Estimates for ideal, clean interfaces

{"formula": "Pm-3m ThRh3(111) on R-3m Bi4Se3(0001)", "xc": "ML-r2SCAN+rVV10", "ideal work of separation [J/m²]": 2}
{"formula": "P63/mmc Pt2Si3(10-10) on Fm-3m PaAs(100)", "xc": "ML-r2SCAN+rVV10", "ideal work of separation [J/m²]": 1.9}